ML-HSE06+SOC predicts that the AlₓGa₁₋ₓAs (x = 0.5)/AlₓGa₁₋ₓAs (x = 0.875) heterojunction grown on In₀.₄₉Ga₀.₅₁As(001) (remark: this method failed a lab check) has an E_v(Al₀.₅Ga₀.₅As) - E_v(Al₀.₈₇₅Ga₀.₁₂₅As) of 0.22 eV.
ML-HSE06+SOC gives the Y₁₋ₓGeₓ (x = 0.375)/Si₁₋ₓGeₓ (x = 0.125) heterojunction grown on Si₀.₅Ge₀.₅(001) (remark: this method failed a lab check) an E_v(Y₀.₆₂₅Ge₀.₃₇₅) - E_v(Si₀.₈₇₅Ge₀.₁₂₅) of 0.13 eV.
ML-HSE06+SOC gives In0.25Ga0.75As0.3125Sb0.6875/AlP on InAs(001) (remark: this method failed a lab check) an E_v(In₀.₂₅Ga₀.₇₅As₀.₃₁₂₅Sb₀.₆₈₇₅) - E_v(AlP) of 0.92 eV.
ML-HSE06+SOC predicts that the InₓGa₁₋ₓN (x = 0.0625)/AlₓGa₁₋ₓN (x = 0.5) heterojunction grown on Al₀.₁₈₇₅Ga₀.₈₁₂₅N(101̄0) (remark: this method failed a lab check) has an E_v(In₀.₀₆₂₅Ga₀.₉₃₇₅N) - E_v(Al₀.₅Ga₀.₅N) of 0.44 eV.
ML-HSE06+SOC predicts that Si0.4375Ge0.5625/Si0.40625Ge0.59375 on Si(001) (remark: this method failed a lab check) has an E_v(Si₀.₄₃₇₅Ge₀.₅₆₂₅) - E_v(Si₀.₄₀₆₂₅Ge₀.₅₉₃₇₅) of -0.03 eV.
ML-HSE06+SOC gives the In₀.₅₆₂₅Ga₀.₄₃₇₅As₀.₁₂₅P₀.₈₇₅/AlP heterojunction grown on GaAs(110) (remark: this method failed a lab check) an E_v(In₀.₅₆₂₅Ga₀.₄₃₇₅As₀.₁₂₅P₀.₈₇₅) - E_v(AlP) of 0.59 eV.
ML-HSE06+SOC gives AlAs0.5625Sb0.4375/AlSb on In0.75Al0.25P(001) (remark: this method failed a lab check) an E_v(AlAs₀.₅₆₂₅Sb₀.₄₃₇₅) - E_v(AlSb) of -0.57 eV.
ML-HSE06+SOC predicts that the InₓGa₁₋ₓAs (x = 0.75)/AlAs₁₋ₓSbₓ (x = 0.25) heterojunction grown on GaSb(001) (remark: this method failed a lab check) has an E_v(In₀.₇₅Ga₀.₂₅As) - E_v(AlAs₀.₇₅Sb₀.₂₅) of 0.09 eV.